{"formula": "C2 Mg3 O13 Zn6", "sg": "P1, No. 1", "xc": "ML-r2SCAN", "volume [Å³ per atom]": 11.1}
{"formula": "C1 Pd1 Ti3", "sg": "P4/mmm, No. 123", "xc": "ML-r2SCAN", "volume [Å³ per atom]": 14.1}
{"formula": "F2 O4 Sc2 Te1 Y2", "sg": "Pc, No. 7", "xc": "ML-HSE06", "volume [Å³ per atom]": 15.2}
{"formula": "As1 Au2 Br6 Tl1", "sg": "R-3, No. 148", "xc": "ML-r²SCAN+rVV10", "volume [Å³ per atom]": 31.1}
{"formula": "B2 Cs1 Ir14 Li1", "sg": "Amm2, No. 38", "xc": "ML-r2SCAN", "volume [Å³ per atom]": 16.1}
{"formula": "Br6 In1 Na1 Tl1", "sg": "P1, No. 1", "xc": "ML-r²SCAN+rVV10", "volume [Å³ per atom]": 32.5}
{"formula": "BaIr2Pd2", "sg": "Fddd", "xc": "ML-r2SCAN", "volume [Å³ per atom]": 20.1}
{"formula": "C7 W2 Y5", "sg": "Cmmm, No. 65", "xc": "ML-r²SCAN+rVV10", "volume [Å³ per atom]": 14.8}
{"formula": "C7H12O10SZn", "sg": "Cc", "xc": "ML-r²SCAN+rVV10", "volume [Å³ per atom]": 9.30}
{"formula": "Cr1 Ga2 Mn3", "sg": "C2, No. 5", "xc": "ML-r2SCAN", "volume [Å³ per atom]": 14.5}
{"formula": "Al12 Pt1", "sg": "I4/mmm, No. 139", "xc": "ML-r2SCAN", "volume [Å³ per atom]": 16.0}
{"formula": "Au2 Ba1 In2 Si1", "sg": "Pmc2₁, No. 26", "xc": "ML-r²SCAN+rVV10", "volume [Å³ per atom]": 24.6}
{"formula": "Al3 Ru2 Sc1", "sg": "P6/mmm, No. 191", "xc": "ML-r2SCAN", "volume [Å³ per atom]": 16.1}
{"formula": "Bi3 C1 Sn3", "sg": "P-1, No. 2", "xc": "ML-r²SCAN+rVV10", "volume [Å³ per atom]": 29.2}
{"formula": "SiN2O7", "sg": "P-1", "xc": "ML-HSE06+D3", "volume [Å³ per atom]": 12.5}
{"formula": "Cr2 F18 Hf1 Li12", "sg": "Ima2, No. 46", "xc": "ML-r²SCAN+U+rVV10", "volume [Å³ per atom]": 10.16}